1. orthorhombic Sr2YAlTe5 in Cmc2_1, no. 36: ML-hybrid DFT (HSE06) electronic permittivity 6.84
2. MnGa2Fe3MoRh4O16 in C2/m: ML-DFT (r2SCAN) electronic permittivity by r2SCAN 7.80
3. monoclinic CaIn2Cl6 in C2/c, no. 15: ML-hybrid DFT (HSE06) electronic permittivity 3.05
4. monoclinic RbH5P2O6 in C2/c, no. 15: ML-hybrid DFT (HSE06) electronic permittivity 2.21
5. Ga2GdP3 in Cmc21: ML-HSE06, on the structure from r2SCANh electronic permittivity in HSE06 9.9
6. Al2SnO5 in C2/c: ML-DFT (r2SCAN) electronic permittivity by r2SCAN 3.41
7. tetragonal TaAl2Ga5O13 in P4_2/mmc, no. 131: ML-r2SCAN+U and HSE06 electronic permittivity 3.66
8. tetragonal Fe2HfF8 in I-42m, no. 121: ML-hybrid DFT (HSE06) electronic permittivity 2.32
9. trigonal PdSnTeO6 in P-31c, no. 163: ML-r2SCAN and HSE06 electronic permittivity 4.45
10. orthorhombic AcFeO3 in Pca2_1, no. 29: ML-PBEsol+U electronic permittivity 6.23
11. monoclinic TlHP2O6 in C2/c, no. 15: ML-DFT (r2SCAN) electronic permittivity by r2SCAN 2.78
12. monoclinic Ag2FeAlSe2S2 in C2, no. 5: ML-DFT (r2SCAN) electronic permittivity 7.77
13. AlGaCu2S4 in Cm: ML-DFT (r2SCAN) electronic permittivity by r2SCAN 6.77
14. triclinic NaPTeO5 in P-1, no. 2: ML-hybrid DFT (HSE06) electronic permittivity 3.12
15. monoclinic K2Li4Al4O9 in C2/m, no. 12: ML-hybrid DFT (HSE06) electronic permittivity 2.58
16. monoclinic Sr2ZnBiN in P2_1/m, no. 11: ML-DFT (r2SCAN) electronic permittivity by r2SCAN 9.6